{"compound": "Ag5BiSe4", "space_group": "Pmmn, #59", "method": "ML-r²SCAN shifted to the HSE06 gap with spin–orbit coupling", "theoretical maximum power conversion efficiency of a 0.5 μm thick solar cell from direct absorption [%]": 7.1}
{"compound": "BaMg6P6O19", "space_group": "P-6, #174", "method": "ML-r²SCAN shifted to the HSE06 gap", "theoretical maximum power conversion efficiency of a 0.5 μm thick solar cell from direct absorption [%]": 0.1}
{"compound": "potassium lanthanum sulfide", "space_group": "R-3m, #166", "method": "ML-r²SCAN+rVV10 shifted to the HSE06 gap", "theoretical maximum power conversion efficiency of a 0.5 μm thick solar cell from direct absorption [%]": 0.4}
{"compound": "CuAuF5", "space_group": "P-1, #2", "method": "ML-r²SCAN+U shifted to the HSE06 gap", "theoretical maximum power conversion efficiency of a 0.5 μm thick solar cell from direct absorption [%]": 1.9}
{"compound": "Sr6InSbTe3Pb2S9", "space_group": "C2/c, #15", "method": "ML-r²SCAN+rVV10 shifted to the HSE06 gap", "theoretical maximum power conversion efficiency of a 0.5 μm thick solar cell from direct absorption [%]": 21.3}
{"compound": "Sr3SnO6", "space_group": "P21/c", "method": "ML-r²SCAN shifted to the HSE06 gap", "theoretical maximum power conversion efficiency of a 0.5 μm thick solar cell from direct absorption [%]": 0.0}
{"compound": "C2H4N4O3Se", "space_group": "P21/c", "method": "ML-r²SCAN+rVV10 shifted to the HSE06 gap", "theoretical maximum power conversion efficiency of a 0.5 μm thick solar cell from direct absorption [%]": 0.2}
{"compound": "Rb3Li2PuCl9", "space_group": "P-3m1, #164", "method": "ML-r²SCAN+rVV10 shifted to the HSE06 gap", "theoretical maximum power conversion efficiency of a 0.5 μm thick solar cell from direct absorption [%]": 10.0}